These calculated values have been blurred a little, so none is exact

monoclinic HfO2 (P21/c), N at an O site paired with a missing O atom; approximate HSE06; ε(0/-1) referenced to the valence band edge: 4.36 eV